Surrogate-model predictions for known or invented materials

compound  theory  rigid work of separation [J/m^2]
monolayer ZrS2 on Y(0001)  ML-r²SCAN+rVV10  3.01
Ni(100)/ML α-In2Se3 (octahedral In down) contact  ML-r²SCAN+rVV10  4.27
Ir(110)/ML HfSe2 contact  ML-r²SCAN+rVV10  1.63
Cu(110)/ML PdS2 contact  ML-r²SCAN+rVV10  1.32
monolayer SnO on CoSi2(111)  ML-r²SCAN+rVV10  1.21
TiN(100)/ML ZrS2 contact  ML-r²SCAN+rVV10  1.13
Cd(10-10)/ML ZrNCl contact  ML-r²SCAN+rVV10  0.29
Fe(100)/ML GeSe contact  ML-r²SCAN+rVV10  3.53
monolayer SnS on RhTe2  ML-r²SCAN+rVV10  0.40
Cu3Au(111)/ML ZrSe2 contact  ML-r²SCAN+rVV10  0.89
Zn(0001)/ML ZrNCl contact  ML-r²SCAN+rVV10  0.31
Cu(111)/ML ZrS2 contact  ML-r²SCAN+rVV10  1.16
NbSe2/ML phosphorene contact  ML-r²SCAN+rVV10  0.31
Au(100)/ML WSi2N4 contact  ML-r²SCAN+rVV10  0.50
Ti(10-11)/ML Bi2Se3 contact  ML-r²SCAN+rVV10  5.96
monolayer SnS2 on Au(110)  ML-r²SCAN+rVV10  0.82
Pb(100)/ML PbI2 contact  ML-r²SCAN+rVV10  0.22
Zr(0001)/ML GeS contact  ML-r²SCAN+rVV10  5.23
Ni(111)/ML GaTe contact  ML-r²SCAN+rVV10  1.14
Ti(0001)/ML PdS2 contact  ML-r²SCAN+rVV10  6.92
Ru(10-11)/ML SnS contact  ML-r²SCAN+rVV10  3.18
monolayer GaSe on W(100)  ML-r²SCAN+rVV10  4.58
CoSi2(110)/ML Bi2Se3 contact  ML-r²SCAN+rVV10  1.50
monolayer PtSe2 on Pd(100)  ML-r²SCAN+rVV10  1.79
VS2/ML HfSe2 contact  ML-r²SCAN+rVV10  0.27
TiS2/ML SnS contact  ML-r²SCAN+rVV10  0.40
monolayer Bi2Se3 on Ca2N  ML-r²SCAN+rVV10  2.79
TaN(100)/ML ZrSe2 contact  ML-r²SCAN+rVV10  1.69
monolayer SnSe2 on Zn(0001)  ML-r²SCAN+rVV10  0.65
PdBi2/ML GaS contact  ML-r²SCAN+rVV10  0.25
PdTe2/ML α-In2Se3 (tetrahedral In down) contact  ML-r²SCAN+rVV10  0.28
Al(100)/ML SnSe contact  ML-r²SCAN+rVV10  0.59